Task: estimate the ML-r²SCAN with hybrid band edges result for a-Ba$_{0.7}$Mg$_{0.3}$O/InGaP$_{2}$ (remark: a learned potential made the glass; this method failed a lab check).
Answer: CBO (insulator − the semiconductor) 1.28 eV

Task: estimate the ML-r²SCAN with hybrid band edges result for a-Nd$_{2}$O$_{3}$/AlGaAs$_{2}$ (remark: a learned potential made the glass; this method failed a lab check; 4f levels left out).
Answer: CBO (insulator − the semiconductor) 1.02 eV

Task: estimate the ML-r²SCAN with hybrid band edges result for a-P$_{2}$O$_{5}$/Ge$_{7}$Sn (remark: a learned potential made the glass; this method failed a lab check).
Answer: CBO (insulator − the semiconductor) 4.61 eV

Q: What does ML-r²SCAN with hybrid band edges give for a-Ti$_{0.9}$Dy$_{0.1}$O$_{1.95}$/GaN (remark: a learned potential made the glass; this method failed a lab check; 4f levels left out)?
A: The CBO (insulator − the semiconductor) is 0.65 eV.

Task: estimate the ML-r²SCAN with hybrid band edges result for amorphous NTaO4 on 4H-SiC (remark: a learned potential made the glass; this method failed a lab check).
Answer: CBO (insulator − the semiconductor) 0.31 eV

Q: What does ML-r²SCAN with hybrid band edges give for amorphous Ta0.9Al0.1O1.75N0.44 on InGaP2 (remark: a learned potential made the glass; this method failed a lab check)?
A: The CBO (insulator − the semiconductor) is 0.90 eV.

Q: What does ML-r²SCAN with hybrid band edges give for a-Nb$_{0.9}$Si$_{0.1}$O$_{2.45}$/SiGe (remark: a learned potential made the glass; this method failed a lab check)?
A: The CBO (insulator − the semiconductor) is 0.45 eV.

Q: What does ML-r²SCAN with hybrid band edges give for a-Hf$_{0.9}$Si$_{0.1}$O$_{2}$/GaN (remark: a learned potential made the glass; this method failed a lab check)?
A: The CBO (insulator − the semiconductor) is 2.10 eV.

Task: estimate the ML-r²SCAN with hybrid band edges result for a-Ta$_{0.6}$B$_{0.4}$O$_{2.1}$/Si (remark: a learned potential made the glass; this method failed a lab check).
Answer: CBO (insulator − the semiconductor) 0.81 eV

Q: What does ML-r²SCAN with hybrid band edges give for a-Zr$_{0.9}$Ta$_{0.1}$O$_{2.05}$/Si (remark: a learned potential made the glass; this method failed a lab check)?
A: The CBO (insulator − the semiconductor) is 1.03 eV.

Task: estimate the ML-r²SCAN with hybrid band edges, after melting in r²SCAN result for a-Al$_{0.6}$Hf$_{0.4}$O$_{1.7}$/InSb (remark: this method failed a lab check).
Answer: CBO (insulator − the semiconductor) 3.47 eV

Q: What does ML-r²SCAN with hybrid band edges give for a-Sn$_{0.8}$Al$_{0.2}$O$_{1.9}$/monolayer WSe$_{2}$ (remark: a learned potential made the glass; this method failed a lab check)?
A: The CBO (insulator − the semiconductor) is -1.73 eV.